Sm on InGaAs2(001) by ML-r²SCAN → interface energy -3.65 J/m^2
ZrCu3 (space group Pmmn), (001) surface by ML-r²SCAN → surface energy per unit area 1.74 J/m^2
tin(IV) sulfide (SnS2) (space group R-3m), Ir_Sn center, in the growth that favours it most by ML-r²SCAN+rVV10 with HSE06 band edges (remark: further charges may be stable) → defect formation energy with EF halfway between the VBM and CBM 0.97 eV
scandium zirconium sulfide Sc2Zr2S3 (space group C2/m), (3 1 -1) facet by ML-r²SCAN → work function 3.10 eV
Pt(111)/TbAsO4(100) interface by ML-r²SCAN+rVV10 (remark: this method failed a lab check) → work of separation (WoS) 0.88 J/m^2
glassy Al–Si–O–N (20.9 at.% Al, 19.2 at.% Si, 40.1 at.% O and 19.8 at.% N) by ML-r²SCAN+rVV10 (remark: a learned potential made the glass) → E_form -2.40 eV per atom
glassy Si–Ca–Zr–O–N (20.6 at.% Si, 17.7 at.% Ca, 3.8 at.% Zr, 40.5 at.% O and 17.4 at.% N) by ML-r²SCAN (remark: a learned potential made the glass) → static dielectric constant ε0 11.2
strontium zinc fluoride SrZnF6 (space group P-1) by ML-r²SCAN → effective hole mass 3.7 m_e
tantalum vanadium beryllium germanide Ta3V3BeGe2 (space group P-62m) by ML-GGA-PBEsol → shear modulus 108 GPa
AlSb (space group P63mc), Be on Al's site by an ML model of the study of a defect (r²SCAN, against HSE06's band edges) (remark: further charges may be stable) → defect formation energy E_f (EF at midgap, most favorable chemical potentials) -0.11 eV
indium gallium telluride InGa6Te8 (space group R-3), (0001) facet by ML-RPBE → RPBE adsorption energy of H 0.07 eV
Y3Zn2NiIn3 (space group P-62m) by ML-r²SCAN → incompressibility 79 GPa
Sm2Er3Ga4 (space group P21/c) by ML-r²SCAN → formation energy from the elements -0.69 eV per atom
ThB2 (space group Cmcm), neutral Th vacancy, Th-rich by ML-r²SCAN → formation energy E_f 3.82 eV
Ca2Zn4Ga3Ge (space group P-4m2) by ML-GGA-PBEsol → bulk resistivity at room temperature 15.3 μΩ·cm
Sr3NiPd2O9 (space group C2/m) by ML-HSE06 → estimated band gap 0.00 eV